Machine-learning estimates for materials that may not exist (not first-principles results).

Q: What does ML-r2SCAN+U give for CaZn$_3$O$_4$ in P4$_2$/mnm?
A: The total magnetic moment per atom is 0.000 Bohr magnetons per atom.